Approximate values: calculated results with some random noise added.

The predicted migration barrier (within the (0 0 1) plane) for Hf interstitial migration in wurtzite aluminum nitride (doubly positive), using approximate r2SCAN meta-GGA, is about 2.30 eV.
In this work, the segregation energy per defect for model 2 of the (10$\bar{1}$3) boundary between Ru grains with the most tightly packed atom removed at the approximate r2SCAN (VASP, on a learned potential's structure, cutoff ev: 450, mesh ang: 32, semicore: True) level is -1.41 eV.
Estimated electron barrier from the lower sheet into the upper for the 2D heterostructure SnSe$_2$/ZrNCl (approximate r2SCAN+rVV10 with HSE06 band edges): -0.56 eV.
Approximate r2SCAN+rVV10 predicts the work of separation for a TeO$_2$(110) [P4$_1$2$_1$2]/Nb$_2$O$_5$(111) [C2/c] stack to be about 1.30 J/m².
With the approximate r2SCAN meta-GGA functional, the binding energy (positive if they attract) (O_C(+1) + Sn_C(0) → O_C–Sn_C(+1)) for O on C's site next to Sn on C's site in C (Fd-3m) works out to about 3.45 eV.
Within the approximate r2SCAN with HSE06 band edges approximation, the electron barrier for MoN/CdTe(001) (remark: this method failed a lab check: a barrier's change between two contacts on one III–V crystal; this method failed a lab check: a barrier's change between two nitrides or other such compounds on Si or Ge) takes the value about 0.35 eV.
What does approximate HSE06 hybrid DFT give for the segregation energy (from the interior of In0.5Al0.5As) of the Bi-for-As or Bi-for-P substitution at the heterointerface of In$_{0.5}$Al$_{0.5}$As on (001)-oriented InP (1.43×10¹⁴ per cm²)? -0.1 eV.
Approximate r2SCAN meta-GGA | W migration by the interstitial mechanism in InGaZnO4 (P2/m, ordered crystalline, charge +6) (remark: In r2SCAN a form with the displaced host atom further from the guest, or the host further rearranged, lies up to 2.0 eV below the lowest compact form) | upper bound on the migration barrier (in all three dimensions) | about 2.88 eV
